Approximate values from a learned model for materials that may not exist:

film of Pd(111) on Al2O3(0001) (corundum structure) by ML-r²SCAN+rVV10 (remark: this method failed a lab check) -> work of separation W_sep 1.30 J/m^2
film of Pd(111) on Pt-terminated PtCoO2(0001) (delafossite type) by ML-r²SCAN+rVV10 (remark: this method failed a lab check) -> work of separation W_sep 4.95 J/m^2
film of Ag(001) on VSi2(11−21) (C40 type) by ML-r²SCAN+rVV10 (remark: this method failed a lab check) -> work of separation W_sep 2.04 J/m^2
film of Tl(0001) on Y2SiO5(−111) (X2 oxyorthosilicate type) by ML-r²SCAN+rVV10 (remark: this method failed a lab check) -> work of separation W_sep 0.58 J/m^2
Ca(111) on CoSi(001) (FeSi structure) by ML-r²SCAN+rVV10 (remark: this method failed a lab check) -> work of separation W_sep 2.45 J/m^2
film of Ce(111) on SrF2(111) (fluorite type) by ML-r²SCAN+rVV10 (remark: this method failed a lab check) -> work of separation W_sep 0.64 J/m^2
film of Cu(001) on BaF2(111) (fluorite type) by ML-r²SCAN+rVV10 (remark: this method failed a lab check) -> work of separation W_sep 0.51 J/m^2
film of Pt(111) on Mg-terminated KMgF3(001) (cubic perovskite type) by ML-r²SCAN+rVV10 (remark: this method failed a lab check) -> work of separation W_sep 0.57 J/m^2